Estimates, from a fitted model

Columns: ML-estimated thermal conductivity [W/(m K)]; ML-estimated bulk modulus B [GPa]; ML-estimated Debye θ [K]; ML-estimated volume per atom [Å³ per atom]
Nd4O9Sr3: 1.6 110 370 16.36
beryllium carbonate (BeCO3): 9 79 720 8.94
orthorhombic FeP0.6As0.4 [Pnma]: 5.7 160 550 12.53
AgCrTe2: 0.64 46 140 25.0
BiCl2Cs2H3: 0.8 11 120 27.5
orthorhombic Al2As6Ba5 [Pbam]: 1.0 40 220 31.0
Cs0.7Rb1.3: 25 2.3 49 98.3
CoIO2Sb: 1.8 32 190 20.4
V2CuBiIO7: 1.5 51 270 15.70
ReSeTe: 6.6 76 240 22.5
Cd0.84Mn0.16Te: 1.7 39 150 32.8
Yb2ZnSe4: 1.7 59 200 25.8
magnesium germanium diphosphide (MgGeP2): 21 71 400 21.9
AlAs0.18Sb0.82: 16 60 310 27.7
Ag12Ir6Ni3O23Sr2: 1.8 130 250 13.14
Ag2CaGeSe4: 0.48 41 170 24.6
Na8Sb4Si: 1.1 23 210 29.4
LiY0.55Lu0.45F4: 4.2 80 390 11.81
Cs0.05Rb0.95I: 1.6 11 110 49.6
rhombohedral InMg3Se6Sm [R-3c]: 1.0 50 240 24.6
AgCdSb2: 16 53 180 25.2
AlNiSi: 67 150 520 13.73
As20Sn7Sr15Zn: 1.1 47 240 28.3
Li2TiGe3O9: 3.0 90 530 11.25
GdH0.04F2.96: 3.1 100 350 12.56
Ag6SbSe6Tl3: 0.20 36 130 24.6
BiSBr0.73F0.27: 0.78 30 160 25.0
NiO4Sc2: 6.5 180 560 11.28
CsGaP4: 2.3 24 250 26.9
Zr0.7Y0.3O1.926: 3.0 160 550 12.22
As2Cu2Ge: 15 80 270 18.07
ordered ZnS0.5Te0.5: 5.2 67 270 23.6